Surrogate-model predictions

At the ML-hybrid DFT (HSE06) level, the In–Mg complex (InHf–MgHf) in o-HfO2 (Pca21, No. 29) shows a binding energy Eb for (In_Hf-Mg_Hf)³⁻ formed from In_Hf⁻ + Mg_Hf²⁻ (positive if bound) of -0.25 eV.
At the ML-hybrid DFT (HSE06) level, In on Al's site next to Mg on Al's site in alpha-Al2O3 (R-3c) shows a binding energy Eb for (In_Al-Mg_Al)²⁺ formed from In_Al⁺ + Mg_Al⁺ (positive if bound) of 0.02 eV.